Machine-learning estimates, not calculations

According to estimated HSE06, the Sb-on-In substitution and W at a site normally held by Zn on neighbouring sites in InGaZnO4 [P2/m] (an ordered alloy) has a binding energy of the pair in charge state +5 of -1.65 eV.
At the estimated HSE06 level, Al substituting for Ga paired with a Ni interstitial in monoclinic Ga2O3 shows a binding energy with pair and constituents neutral of 0.05 eV.